Values estimated by a neural network (not first-principles results):

Within ML-r2SCAN+rVV10 shifted to the HSE06 gap, C19H15N3OS (P21) is found to have an index of refraction n for 589 nm light of 1.95.

YbZnGaSi$_{4}$N$_{8}$ (No. 186) was studied in ML-r2SCAN shifted to the HSE06 gap, where its index of refraction n for 589 nm light equals 2.11.

P$_{8}$H$_{7}$N$_{2}$O (No. 2) was studied in ML-r2SCAN+rVV10 shifted to the HSE06 gap, where its index of refraction n for 589 nm light equals 2.28.

Within ML-r2SCAN shifted to the HSE06 gap, the barium lanthanum copper sulfide Ba$_{2}$LaCu$_{5}$S$_{6}$ (No. 12) is found to have an index of refraction n for 589 nm light of 2.87.

the strontium zinc iridium oxide SrZnIrO$_{6}$ (No. 149) was studied in ML-r2SCAN shifted to the HSE06 gap, where its index of refraction n for 589 nm light equals 2.99.

Cd15HfO17 (Pmm2) was studied in ML-r2SCAN+rVV10 shifted to the HSE06 gap, where its index of refraction n for 589 nm light equals 2.28.

SrAlSi5O2N7 (P1) was studied in ML-r2SCAN+rVV10 shifted to the HSE06 gap, where its index of refraction n for 589 nm light equals 1.93.

CuSiO$_{3}$ (No. 51) was studied in ML-r2SCAN+rVV10 shifted to the HSE06 gap, where its index of refraction n for 589 nm light equals 1.76.

AgSnAsSe$_{4}$ (No. 74) was studied in ML-r2SCAN shifted to the HSE06 gap, where its index of refraction n for 589 nm light equals 4.24.

K$_{3}$HTe (No. 221) was studied in ML-r2SCAN shifted to the HSE06 gap with spin–orbit coupling, where its index of refraction n for 589 nm light equals 2.04.

ordered K$_{0.5}$Rb$_{0.5}$SnBr$_{3}$ (No. 1) was studied in ML-r2SCAN+rVV10 shifted to the HSE06 gap, where its index of refraction n for 589 nm light equals 2.21.

SbAs$_{5}$O$_{15}$ (No. 11) was studied in ML-r2SCAN+rVV10 shifted to the HSE06 gap, where its index of refraction n for 589 nm light equals 1.90.

the cesium palladium titanium telluride Cs$_{2}$PdTiTe$_{6}$ (No. 71) was studied in ML-r2SCAN+U+rVV10 shifted to the HSE06 gap, where its index of refraction n for 589 nm light equals 3.17.

Within ML-r2SCAN shifted to the HSE06 gap with spin–orbit coupling, the cesium barium platinum hydride CsBaPtH$_{2}$ (No. 160) is found to have an index of refraction n for 589 nm light of 2.48.

the thallium gallium hydride TlGaH$_{4}$ (No. 216) was studied in ML-r2SCAN shifted to the HSE06 gap with spin–orbit coupling, where its index of refraction n for 589 nm light equals 2.18.

Within ML-r2SCAN+rVV10 shifted to the HSE06 gap, the potassium cadmium antimonide KCdSb (No. 194) is found to have an index of refraction n for 589 nm light of 3.43.